# Properties predicted by machine learning for real and hypothetical materials (not first-principles results)

1. MgNi$_{2}$In(111) surface (space group Fm$\bar{3}$m): ML-DFT (r2SCAN) adsorption energy of O by r2SCAN -0.86 eV
2. YLaHg$_{2}$(331) surface (space group Fm$\bar{3}$m): ML-DFT (r2SCAN) adsorption energy of CO by r2SCAN -1.81 eV
3. NiScP (space group P21/m), (100) surface: ML-DFT (r2SCAN) adsorption energy of H by r2SCAN -0.75 eV
4. Ti$_{5}$ZrN$_{5}$(100) surface (space group C2/m): an ML model of the study of adsorption in HSE06+D4 (starting from r2SCAN+rVV10's structures) adsorption energy of S by HSE06+D4 -3.43 eV
5. Hf$_{4}$C$_{2}$SbAs(0001) surface (space group P$\bar{6}$m2): an ML model of the study of adsorption in HSE06+D4 (starting from r2SCAN's structures) adsorption energy of CO by HSE06+D4 -2.64 eV
6. Ca2Rh3Ga5 (space group Ibam), (101) surface: ML-DFT (r2SCAN) adsorption energy of H by r2SCAN -0.43 eV
7. RhHf$_{3}$(101) surface (space group I4/mmm): ML-BEEF-vdW, on RPBE's structures adsorption energy of H by BEEF-vdW -0.87 eV
8. Mg$_{2}$TiAlB$_{8}$(102) surface (space group Pmmm): an ML model of the study of adsorption in HSE06 (starting from r2SCAN's structures) adsorption energy of Cl by HSE06 -2.21 eV
9. MgZn$_{3}$O$_{4}$(11$\bar{2}$0) surface (space group P6$_{3}$mc): an ML model of the study of adsorption in HSE06 (starting from r2SCAN's structures) adsorption energy of F by HSE06 1.18 eV
10. Ba$_{2}$MnCd$_{2}$As$_{2}$O$_{2}$(116) surface (space group I4/mmm): ML-RPBE adsorption energy of N by RPBE 1.31 eV
11. TiC(111) surface (space group Fm$\bar{3}$m): ML-RPBE adsorption energy of O by RPBE -1.37 eV
12. CaBi$_{2}$Se$_{4}$(0001) surface (space group R$\bar{3}$m): an ML model of the study of adsorption in HSE06+D4 (starting from r2SCAN's structures) adsorption energy of O by HSE06+D4 2.54 eV